# Approximate values from a learned model

- Nd2NiO4 (Cmce), (001) surface, from the bulk band edges: ML-DFT-HSE06 (remark: 4f levels left out) ionization potential 5.76 eV
- Tl3PO4 (P63), V_Tl defect, optimal growth conditions for forming the defect: ML-r2SCAN with HSE06 band edges (remark: further charges may be stable) formation energy with Fermi level in mid gap 0.26 eV